To the reader: each result here is what a machine-learned model estimates the named functional would give, not a calculation or measurement. Some random noise has been added.

For reference, the ML-predicted r2SCAN segregation energy per dopant atom for interstitial Sc located at the Si(001)/amorphous La2O3 boundary (remark: an idealized interface; a learned potential made the glass) is about -1.1 eV.
The total binding energy for a vacancy with one Sn and one Be on neighbouring lattice sites in silicon (remark: all defects neutral), according to ML-predicted HSE06, is 2.5 eV.
The table lists the ML-predicted r2SCAN+rVV10 relaxed work of separation (impurity left on the energetically preferred surface) for Pb(111) deposited over 2.5 atoms/nm² of C on rutile-type MgF2(110) (remark: this method failed a lab check: a work of adhesion's change between two substrates) as 0.6 J/m2.
Next is the PdSi (MnP type)/Si(110) interface with the F interstitial (remark: an idealized interface), where ML-predicted r2SCAN puts the best-site segregation energy at about -1.6 eV.
Here the interstitial detachment energy (cost of moving the added interstitial far from the cluster, all species neutral) for a vacancy with one N on neighbouring lattice sites in Ge with S at an interstitial site attached is given by ML-predicted HSE06 as 3.92 eV.
At the ML-predicted r2SCAN+rVV10 level, the impurity-modified work of separation for Mo2C(111) (ζ-Fe2N structure) covered first with an amount of F equivalent to 1/2 ML and then with Pd(111) (remark: this method has passed no lab check, and failed one on pairs that react) is 1.04 J/m².
The segregation energy per dopant atom for one O atom in an interstitial position at the LaCu2/Si(111) interface (remark: an idealized interface), according to ML-predicted r2SCAN, is -1.5 eV.
In the ML-predicted r2SCAN+rVV10 description of TiN(001)/Mo-ended A15-type Mo3Si(110) with 7.9 N atoms per square nanometre between film and substrate (remark: this method has passed no lab check, and failed one on pairs that react), the interfacial work of separation (both surfaces relaxed, impurity retained by the one that binds it more strongly) is 2.0 J/m².
Result for Cu(111) deposited over B at 7.9 atoms per nm² on B-ended ReB2(0001) (rhenium diboride structure) (remark: this method has passed no lab check, and failed one on pairs that react), ML-predicted r2SCAN+rVV10 level, interfacial work of separation: 2.5 J/m².
In the case of O-ended PdCoO2(0001) (delafossite structure) covered first with 10.9 atoms/nm² of Ti and then with Rh(001) (remark: not checked against measurements), the relaxed separation energy per unit area from ML-predicted r2SCAN is about 5.6 J/m2.
We consider a vacancy with three B and one S on neighbouring lattice sites in silicon, for which the ML-predicted HSE06 overall cluster binding energy (all species neutral, positive when more stable than the fully separated parts) is 4.83 eV.
